Surrogate-model predictions

## HfSiO4 (I41/amd), mobile interstitial Cd [0], zircon-type
ML-r2SCAN results
migration barrier: 0.27 eV